Rough figures, taken from calculations and perturbed at random

compound  symmetry  case  functional  remark  result
4H-silicon carbide  P6$_{3}$mc  Cl–vacancy complex (ClC–VC)  approximate HSE06  Cl_C–v_C(0) has rearranged away from the named sites; Cl_C–v_C(-1) has rearranged away from the named sites  acceptor ionization energy (0/1-) 2.94 eV
monoclinic zirconia  -  Al–Al complex (AlZr–AlZr)  approximate HSE06  the host may rearrange around Al_Zr–Al_Zr(+1); a lower state of Al_Zr–Al_Zr(+1) may be missing  transition level ε(1+/0) measured from the VBM 1.16 eV
diamond cubic silicon  -  Ge–Se complex (GeSi–SeSi)  approximate HSE06  -  transition level ε(2+/1+) measured from the VBM 1.21 eV
cubic yttrium oxide  -  Ca–Ge complex (CaY–GeY)  approximate HSE06  some electrons of Ca_Y–Ge_Y(-3) may be the host's own; some electrons of Ca_Y–Ge_Y(-4) may be the host's own  transition level ε(3-/4-) measured from the VBM 5.29 eV
m-hafnium oxide  -  S–Li complex (S$_{O}$–Li$_{i}$)  approximate HSE06  S_O–Li_i(+5) may not be converged; a level of S_O–Li_i may be missing  transition level ε(5+/3+) measured from the VBM 1.08 eV
hafnon (hafnium silicate)  -  oxygen–silicon divacancy (VO–VSi)  approximate HSE06  the host may rearrange around v_O–v_Si(-4); v_O–v_Si(-4) may not be converged; v_O–v_Si can rearrange into a lower defect  transition level ε(3-/4-) measured from the VBM 6.88 eV
wurtzite gallium nitride  -  Fe–Li complex (FeGa–LiGa)  approximate HSE06  -  acceptor ionization energy (0/1-) 0.18 eV
hexagonal La2O3  P-3m1  N on O's site next to a vacancy of La  approximate HSE06  -  transition level ε(3-/4-) measured from the VBM 2.67 eV
wurtzite AlN  P63mc  Ca on Al's site  approximate HSE06  -  transition level ε(1+/0) measured from the VBM 0.61 eV
β-gallium oxide  C2/m  Fe–Mg complex (FeGa–MgGa)  approximate HSE06  -  acceptor ionization energy (0/1-) 1.21 eV
α-Al2O3  R-3c  F on O's site next to Ge on Al's site  approximate HSE06  -  transition level ε(2+/0) measured from the VBM 4.51 eV
α-quartz silica  P3$_{2}$21  F–Zr complex (FO–ZrSi)  approximate HSE06  -  transition level ε(1+/1-) measured from the VBM 5.22 eV
rutile SnO2  P42/mnm  Si on Sn's site  approximate HSE06  -  transition level ε(1+/0) measured from the VBM 0.51 eV
cubic calcium fluoride  -  fluorine divacancy (VF–VF)  approximate HSE06  at or just beyond a band edge in HSE06  transition level ε(1-/2-) measured from the VBM 9.92 eV
cubic scandium oxide  -  vacancy on the O sublattice (VO)  approximate HSE06  -  acceptor ionization energy (0/1-) 5.29 eV
zinc-blende AlAs  F-43m  Te on As's site next to interstitial H  approximate HSE06  Te_As–H_i(+2) is lower with its parts further apart  transition level ε(2+/0) measured from the VBM 0.7 eV
anatase TiO2  I41/amd  Al on Ti's site next to N on O's site  approximate HSE06  Al_Ti–N_O(+6) may not be converged  transition level ε(6+/4+) measured from the VBM 1.93 eV
wurtzite zinc oxide  -  Li–vacancy complex (LiZn–VZn)  approximate HSE06  -  acceptor ionization energy (0/1-) 0.43 eV
HfZrO4  Pc  La on Zr's site next to Mg on Hf's site, an ordered alloy  approximate HSE06  the host may rearrange around La_Zr–Mg_Hf(+1); the host may rearrange around La_Zr–Mg_Hf(0)  transition level ε(1+/0) measured from the VBM 0.76 eV
zinc-blende ZnSe  F-43m  Cl on Se's site next to interstitial H  approximate HSE06  Cl_Se–H_i(+2) is lower with its parts further apart  transition level ε(2+/0) measured from the VBM 1.04 eV
zinc-blende ZnS  F-43m  Ag on Zn's site  approximate HSE06  -  acceptor ionization energy (0/1-) 0.61 eV
C  Fd-3m  Ge on C's site next to Mg on C's site  approximate HSE06  -  acceptor ionization energy (0/1-) 4.58 eV
alpha-tin monoxide  -  F–vacancy complex (FO–VO)  approximate HSE06  -  transition level ε(3+/1+) measured from the VBM 0.16 eV
bixbyite indium oxide  -  C atom occupying an O lattice site (CO)  approximate HSE06  C_O(+6) may not be converged; the host may rearrange around C_O(+4)  transition level ε(6+/4+) measured from the VBM 1.26 eV